Predictions of a model fitted to DFT for possibly hypothetical materials (not calculations):

[ML-r2SCAN+rVV10] (110) ordered Mg0.25Cd0.75S surface in P-43m, no. 215, from the bulk band edges: ionisation energy = 6.52 eV
[ML-r2SCAN+U] FeGeO3 in C2/c, (110) surface, from the bulk band edges: ionisation energy = 5.55 eV
[ML-hybrid DFT (HSE06)] (101) MnTl2Cl4 surface in P21/m, no. 11, from the bulk band edges: ionisation energy = 6.78 eV
[ML-hybrid DFT (HSE06)] (001) TeAl2Si surface in I-42d, no. 122, from the bulk band edges: ionisation energy = 5.44 eV
[ML-hybrid DFT (HSE06)] (510) Hf2N2Se surface in C2/c, no. 15, from the bulk band edges: ionisation energy = 5.74 eV
[ML-r2SCAN+U] MgMoO4 in C2/m, (110) surface, from the bulk band edges: ionisation energy = 7.31 eV
[ML-r2SCAN+rVV10] HgO2 in Pa-3, (100) surface, from the bulk band edges: ionisation energy = 5.63 eV
[ML-DFT (r2SCAN)] (001) CaV2O6 surface in P21/c, no. 14, from the bulk band edges: ionisation energy = 7.77 eV
[ML-DFT (r2SCAN)] (21-34) MoLa6O12 surface in R-3, no. 148, from the bulk band edges: ionisation energy = 5.07 eV
[ML-hybrid DFT (HSE06)] BeS (beryllium sulphide) in P42/mnm, no. 136, (100)-oriented surface, from the bulk band edges: ionisation energy = 7.14 eV
[ML-DFT (r2SCAN)] Ca3MnO4 in R-3m, (0001) surface, from the bulk band edges: ionisation energy = 3.86 eV
[ML-DFT (r2SCAN)] (211) IHg2BS4 surface in I-4, no. 82, from the bulk band edges: ionisation energy = 5.95 eV
[ML-hybrid DFT (HSE06)] (01-12) PdRb2C2 surface in P-3m1, no. 164, from the bulk band edges: ionisation energy = 3.37 eV
[ML-hybrid DFT (HSE06)] SbCO3 in R-3c, (10-14) surface, from the bulk band edges: ionisation energy = 6.16 eV
[ML-hybrid DFT (HSE06)] (11-20) Cs3PO3S surface in R3m, no. 160, from the bulk band edges: ionisation energy = 4.01 eV
[ML-r2SCAN+U] (100) Fe9HfS5O8 surface in C2/c, no. 15, from the bulk band edges: ionisation energy = 5.20 eV